Estimated by a model fitted to DFT

In2O3, Fe on interstitial sites in charge state 0, bixbyite by surrogate r2SCAN => activation energy for migration 0.83 eV
HfZrO4 [Pc], complex of potassium at a zirconium site and sodium replacing a hafnium atom, an ordered alloy by surrogate HSE06 (remark: shallow levels aren't counted) => ε(-2/-4) − E_V 1.94 eV
Y2O3 [Ia-3], Bi migration by the interstitial mechanism, bixbyite, charge +5 by ML-predicted r2SCAN => diffusion barrier 2.12 eV
wurtzite ZnO [P63mc], P_O-Mn_i pair by ML-estimated HSE06 (remark: shallow levels aren't counted) => distance of the +2/+1 level below the conduction band 1.19 eV
SiC [P63mc], Li_C bound to a nearest-neighbour C vacancy with charge -3, 4H by surrogate r2SCAN => rate-limiting migration barrier 4.1 eV
silicon, nearest-neighbor pair of a Li_i interstitial and an extra, interstitial Cl atom by surrogate HSE06 => energy gain upon Cl_i(0) + Li_i(+1) → Cl_i–Li_i(+1) 0.36 eV
ZrO2, Sb(i) carrying total charge +3, monoclinic by surrogate HSE06 => migration barrier 2.35 eV
zinc-blende GaAs, C on As's site next to Li on Ga's site by ML-estimated HSE06 (remark: shallow levels aren't counted) => 0/-1 thermodynamic level (from VBM) 0.09 eV
θ-Al2O3, F substituting for O adjacent to a single Ca atom replacing Al by estimated HSE06 => pair binding energy at total charge 0 1.2 eV
GeO2 [P3121], Se on the O site paired with a O vacancy in charge state 0, α-quartz by estimated r2SCAN => activation energy for migration 3.48 eV
beta-Ga2O3, As on the O sublattice in the first coordination shell of C on the O sublattice by ML-estimated HSE06 => binding energy of the -1 complex 1.56 eV
alpha-quartz SiO2 [P3221], S_O-Te_O complex by estimated HSE06 => reaction energy gain for S_O(+1) + Te_O(+2) → S_O–Te_O(+3) 0.46 eV